Surrogate-model predictions

alpha-Al2O3 [R-3c], Sc on Al's site next to interstitial Cu by ML-estimated HSE06 => binding energy (positive if they attract) (Fermi level at the conduction band's bottom) 1.01 eV
Ge-I, nearest-neighbor pair of Zn on the Ge site and Ga substituting for Ge by surrogate HSE06 => association energy for Ga_Ge(-1) + Zn_Ge(-2) + h⁺ → Ga_Ge–Zn_Ge(-2) -0.38 eV
HfZrO4 [Pc], Sb substituting for Zr directly beside Ti occupying one Zr site, an ordered alloy by surrogate HSE06 (remark: shallow levels aren't counted) => 0/-2 thermodynamic level (from VBM) 4.03 eV
bulk hexagonal BN, C_N substitution next to Ga on the B site by surrogate HSE06 => defect-pair binding energy for C_N(+1) + Ga_B(0) → C_N–Ga_B(+1) 0.5 eV
zinc-blende cadmium(II) telluride [F-43m], vanadium interstitial defect next to a lithium interstitial defect by ML-DFT-HSE06 (remark: shallow levels aren't counted) => transition level ε(3+/2+) measured from the VBM 0.15 eV
bixbyite Sc2O3, nearest-neighbor pair of a nickel atom at an interstitial site and a zirconium atom occupying a scandium site by estimated HSE06 (remark: shallow levels aren't counted) => ε(+2/+1) − E_V 3.1 eV
zinc-blende GaAs, interstitial Pd carrying total charge +1 by ML-estimated r2SCAN => hopping barrier for long-range diffusion 0.3 eV
monoclinic ZrO2, complex of a potassium atom occupying a zirconium site and strontium in place of one zirconium atom by ML-HSE06 => binding energy for all-neutral constituents 1.57 eV
zinc-blende InP, As on In's site next to Si on In's site by estimated HSE06 => binding energy (positive if they attract) (As_In(+2) + Si_In(+1) → As_In–Si_In(+3)) -0.5 eV
α-quartz SiO2, interstitial Na next to interstitial Na by ML-predicted HSE06 => binding energy associated with Na_i(-1) + Na_i(+1) → Na_i–Na_i(0) 2.23 eV
Si2N2O [Cmc21], diffusing Al interstitials carrying total charge -1, orthorhombic by ML-HSE06 => kinetic barrier to long-range diffusion 0.79 eV
wurtzite GaN [P63mc], W in place of one Ga atom next to a Zn_Ga substitution by ML-predicted HSE06 => association energy for W_Ga(+1) + Zn_Ga(-1) → W_Ga–Zn_Ga(0) 0.58 eV
molybdenite (MoS2) [P63/mmc], Li_i interstitial paired with an extra, interstitial molybdenum atom by estimated HSE06 (remark: shallow levels aren't counted) => +3/+2 ionization level above the VBM 0.45 eV
anatase TiO2 [I41/amd], nearest-neighbor pair of an extra, interstitial Fe atom and a Cr_i interstitial by ML-predicted HSE06 => Fermi-level-dependent binding energy at mid-gap -0.39 eV
4H-SiC, As substituting for C adjacent to substitutional Be on the Si site by ML-HSE06 => binding energy (positive if they attract) (between neutral defects) 4.31 eV
monoclinic HfO2, nearest-neighbour configuration of a vacancy left by a missing O atom and Se occupying one O site by ML-estimated HSE06 => binding energy associated with Se_O(0) + v_O(-2) → Se_O–v_O(-2) 0.96 eV
AlN, I(i) in charge state +1, wurtzite by ML-predicted HSE06 => energy barrier for diffusion (excluding formation) 1.61 eV
α-quartz GeO2, F_O-Sc_Ge complex by estimated HSE06 (remark: shallow levels aren't counted) => transition level above valence band (+2/+1) 0.37 eV
cubic AlAs, Ga_Al-N_i complex by ML-predicted HSE06 => binding energy for all-neutral constituents 0.12 eV
ZnO [P63mc], +2 state of Nb on interstitial sites, wurtzite by estimated r2SCAN => migration barrier 0.94 eV
c-Si, C_i-Cl_i pair by surrogate HSE06 (remark: shallow levels aren't counted) => +1/0 ionization level above the VBM 0.46 eV
rhombohedral LaAlO3, Hf occupying one Al site paired with one Mn atom in an interstitial position at nearest-neighbour distance by ML-predicted HSE06 => binding energy (positive if they attract) (Hf_Al(+1) + Mn_i(+2) → Hf_Al–Mn_i(+3)) -0.19 eV
zinc-blende GaSb, C interstitial with charge +2 by surrogate r2SCAN => migration barrier 0.73 eV
CaF2, Cu_Ca-V_Ca pair [-3], fluorite-type by ML-predicted HSE06 => migration enthalpy 1.67 eV
bixbyite In2O3, single P atom replacing O as a nearest neighbour of Ge occupying one In site by ML-predicted HSE06 => energy lowering upon pairing, Ge_In(+1) + P_O(+1) → Ge_In–P_O(+2) 0.76 eV
zinc-blende ZnSe, Fe substituting Zn and migrating via a Zn vacancy carrying total charge +1 by surrogate r2SCAN => migration enthalpy 1.73 eV
YOF, Cd interstitial carrying total charge 0, rhombohedral by ML-HSE06 => hopping barrier for long-range diffusion 1.27 eV
tetragonal rutile SnO2, Fe_Sn substitution next to an extra, interstitial N atom by ML-HSE06 (remark: shallow levels aren't counted) => transition level for 0/-1 relative to the VBM 2.53 eV
YF3, Cr interstitial in the +2 charge state, orthorhombic by ML-estimated r2SCAN => migration energy 1.6 eV
hafnon (HfSiO4), Zn on the Hf site next to a missing Hf atom by surrogate HSE06 => equilibrium binding energy at the valence band's top -0.09 eV
bulk 2H-WS2, complex of an Al_W substitution and a niobium atom occupying a tungsten site by ML-estimated HSE06 => Fermi-level-dependent binding energy at the conduction band's bottom -1.61 eV
β-Ga2O3, Sr_Ga substitution beside S on the O site by estimated HSE06 => charge-neutral pair binding energy 0.8 eV